| Compound | Symmetry | Method | Intensity reflection coefficient at 450 nm [%] |
|---|---|---|---|
| SrAu7Ge2 | I4/mmm | ML-r²SCAN | 55.7 |
| Al4AgZnGa2 | R-3m | ML-r²SCAN | 82.9 |